A fitted model's guesses (not simulated directly)

We ran an ML model of a dielectric-dependent hybrid + spin-orbit coupling on YGa0.75Lu0.25O3/PbTiO3 on KTa0.5Sb0.5O3(001) (remark: this method failed a lab check) and found that its electron barrier from the first layer into the second is -2.5 eV.
When the β-AlGaO3/β-AlGa0.5In0.5O3 interface, (001) orientation, at the in-plane lattice constant of β-Al0.25Ga1.75O3 is calculated with an ML model of a dielectric-dependent hybrid + spin-orbit coupling (remark: this method failed a lab check), the electron barrier from the first layer into the second is -0.8 eV.